ML-r²SCAN+rVV10 gives MoBaC [P4/nmm, tetragonal] a free-carrier plasma frequency of 2.69 eV.